Predictions of a model fitted to DFT for materials that may not exist

Yb on a c-BN(110) substrate was studied in ML-r2SCAN meta-GGA, where its interfacial energy γ equals 2.48 J m-2.

TiZn$_{3}$ on an AlGaN$_{2}$(0001) substrate was studied in ML-r2SCAN meta-GGA, where its interfacial energy γ equals 0.13 J m-2.

Within ML-r2SCAN meta-GGA, HfNi$_{2}$Ga on an AlGaN$_{2}$(0001) substrate is found to have an interfacial energy γ of 0.91 J m-2.

NbPtSi on GaN(10-10) was studied in ML-r2SCAN meta-GGA, where its interfacial energy γ equals 1.79 J m-2.

NiSi on a H-terminated diamond(001) substrate was studied in ML-r2SCAN meta-GGA, where its interfacial energy γ equals 2.01 J m-2.

V$_{3}$Si on a 4H-SiC(0001) substrate was studied in ML-r2SCAN meta-GGA, where its interfacial energy γ equals 2.05 J m-2.

V$_{3}$Pd on a H-terminated diamond(110) substrate was studied in ML-r2SCAN meta-GGA, where its interfacial energy γ equals 1.44 J m-2.

Within ML-r2SCAN meta-GGA, Y$_{3}$Si$_{5}$ on a c-BN(001) substrate is found to have an interfacial energy γ of 3.04 J m-2.

Within ML-r2SCAN meta-GGA, ScSi on a Ga$_{2}$AsP(110) substrate is found to have an interfacial energy γ of -0.21 J m-2.

Hf5Si3 on GaP(001) was studied in ML-r2SCAN meta-GGA, where its interfacial energy γ equals 0.30 J m-2.

Within ML-r2SCAN meta-GGA, YGe on N-terminated diamond(001) is found to have an interfacial energy γ of 1.58 J m-2.

CrSi on an InP(110) substrate was studied in ML-r2SCAN meta-GGA, where its interfacial energy γ equals 1.68 J m-2.

Within ML-r2SCAN meta-GGA, YGa on CdSe(000-1) is found to have an interfacial energy γ of -1.59 J m-2.

Within ML-r2SCAN meta-GGA, Y$_{2}$In on a ZnO(10-10) substrate is found to have an interfacial energy γ of -6.08 J m-2.

Within ML-r2SCAN meta-GGA, NbPt$_{2}$ on a Ge(001) substrate is found to have an interfacial energy γ of 0.75 J m-2.

Nb$_{3}$Ga on an InAs(110) substrate was studied in ML-r2SCAN meta-GGA, where its interfacial energy γ equals 0.46 J m-2.

Pd5In3 on CdS(10-10) was studied in ML-r2SCAN meta-GGA, where its interfacial energy γ equals 0.80 J m-2.

Zr5Si3 on ZnO(10-10) was studied in ML-r2SCAN meta-GGA, where its interfacial energy γ equals -1.41 J m-2.

Within ML-r2SCAN meta-GGA, HfAl$_{3}$ on a Si(001) substrate, with Ga segregated at the interface is found to have an interfacial energy γ of 1.11 J m-2.

Within ML-r2SCAN meta-GGA, CuAl$_{2}$ on a Ga$_{2}$AsSb(110) substrate is found to have an interfacial energy γ of 0.80 J m-2.

Within ML-r2SCAN meta-GGA, Ta$_{2}$Ni on a BeTe(110) substrate is found to have an interfacial energy γ of 1.17 J m-2.

Within ML-r2SCAN meta-GGA, CrSi on a ZnO(000-1) substrate is found to have an interfacial energy γ of -0.16 J m-2.

Pd2Ge on ZnO(0001) was studied in ML-r2SCAN meta-GGA, where its interfacial energy γ equals 1.43 J m-2.

Within ML-r2SCAN meta-GGA, TaNi$_{2}$Ga on a GaP(001) substrate is found to have an interfacial energy γ of 0.88 J m-2.

LaZn5 on BAs(001) was studied in ML-r2SCAN meta-GGA, where its interfacial energy γ equals 0.22 J m-2.

VP on a Si(110) substrate was studied in ML-r2SCAN meta-GGA, where its interfacial energy γ equals 1.55 J m-2.

Within ML-r2SCAN meta-GGA, LuB$_{2}$ on an AlGaAs$_{2}$(001) substrate is found to have an interfacial energy γ of 0.77 J m-2.

Within ML-r2SCAN meta-GGA, NbC on a Ge(111) substrate is found to have an interfacial energy γ of 0.84 J m-2.

Within ML-r2SCAN meta-GGA, Ni$_{3}$B on a ZnO(000-1) substrate is found to have an interfacial energy γ of 1.73 J m-2.

Sc3RuC4 on 3C-SiC(001) was studied in ML-r2SCAN meta-GGA, where its interfacial energy γ equals 1.58 J m-2.

Rh$_{2}$Si on a H-terminated diamond(110) substrate was studied in ML-r2SCAN meta-GGA, where its interfacial energy γ equals 0.80 J m-2.

MgAu on a Ge(001) substrate was studied in ML-r2SCAN meta-GGA, where its interfacial energy γ equals 0.81 J m-2.